Estimates for ideal, clean interfaces

Task: estimate the ML-predicted r2SCAN+rVV10 result for BaTiO₃(100) [P4mm] grown on ThS₂(100) [Pnma].
Answer: work per unit area to separate the interface into two free surfaces 0.57 J/m2

Q: What does ML-predicted r2SCAN+rVV10 give for HfB₂(101̄1) [P6/mmm] grown on CuAu(101) [P4/mmm]?
A: The work per unit area to separate the interface into two free surfaces is 2.93 J/m2.

Task: estimate the ML-predicted r2SCAN+rVV10 result for ZrH₂(112) [I4/mmm] grown on Cu₁₅Si₄(110) [I4̄3d].
Answer: work per unit area to separate the interface into two free surfaces 3.15 J/m2

Q: What does ML-predicted r2SCAN+rVV10 give for R-3m PdCoO2(0001) on Pm-3m CoAl(100)?
A: The work per unit area to separate the interface into two free surfaces is 5.14 J/m2.

Task: estimate the ML-predicted r2SCAN+rVV10 result for VB(111) [Cmcm] grown on Ta₂Si(101) [I4/mcm].
Answer: work per unit area to separate the interface into two free surfaces 4.73 J/m2

Task: estimate the ML-predicted r2SCAN+rVV10 result for NbN(101̄0) [P6̄m2] grown on Sr₂TiO₄(001) [I4/mmm] (remark: this method failed a lab check: work of separation).
Answer: work per unit area to separate the interface into two free surfaces 0.73 J/m2

Q: What does ML-predicted r2SCAN+rVV10 give for PtAl(100) [P2₁3] grown on Hf₃Te₂(001) [I4/mmm]?
A: The work per unit area to separate the interface into two free surfaces is 0.71 J/m2.

Q: What does ML-predicted r2SCAN+rVV10 give for P63/mmc MnTe(0001) on P-62m CaAgAs(10-10)?
A: The work per unit area to separate the interface into two free surfaces is 1.22 J/m2.

Q: What does ML-predicted r2SCAN+rVV10 give for MoP₂(010) [Cmc2₁] grown on NbN(101̄1) [P6̄m2]?
A: The work per unit area to separate the interface into two free surfaces is 2.62 J/m2.

Q: What does ML-predicted r2SCAN+rVV10 give for Nb₂C(201) [Pnma] grown on NaBr(100) [Fm3̄m] (remark: this method failed a lab check: work of separation)?
A: The work per unit area to separate the interface into two free surfaces is 0.52 J/m2.

Task: estimate the ML-predicted r2SCAN+rVV10 result for ZnIn₂Te₄(100) [I4̄] grown on PbS(100) [Fm3̄m].
Answer: work per unit area to separate the interface into two free surfaces 0.25 J/m2

Task: estimate the ML-predicted r2SCAN+rVV10 result for P42/mnm TiO2(100) on Fm-3m K2O(111).
Answer: work per unit area to separate the interface into two free surfaces 0.5 J/m2

Task: estimate the ML-predicted r2SCAN+rVV10 result for P-421c Pd4Se(110) on P42/n Zr3Ge(100).
Answer: work per unit area to separate the interface into two free surfaces 4.78 J/m2

Q: What does ML-predicted r2SCAN+rVV10 give for Pt₂Te₃(0001) [R3̄m] grown on LaPb₃(111) [Pm3̄m]?
A: The work per unit area to separate the interface into two free surfaces is 0.81 J/m2.

Q: What does ML-predicted r2SCAN+rVV10 give for Zr₂InN(0001) [P6₃/mmc] grown on Co₂FeAl(110) [Fm3̄m]?
A: The work per unit area to separate the interface into two free surfaces is 4.45 J/m2.

Q: What does ML-predicted r2SCAN+rVV10 give for YSb(100) [Fm3̄m] grown on SrS(100) [Fm3̄m] (remark: this method failed a lab check: work of separation)?
A: The work per unit area to separate the interface into two free surfaces is 1.07 J/m2.